Properties predicted by machine learning for known or invented materials (not simulated directly).

When the Cd0.1875Mg0.8125S0.3125Se0.6875/AlAsP (12.5% P) heterojunction on Ge(110) is calculated with ML-HSE06 + spin-orbit coupling (remark: this method failed a lab check), the valence band lineup (Cd0.1875Mg0.8125S0.3125Se0.6875 measured from AlAs0.875P0.125) is -1.29 eV.

We ran ML-DFT (r2SCAN) on NbRh3 on AlN(000-1) and found that its areal energy density of the interface is 2.30 J m-2.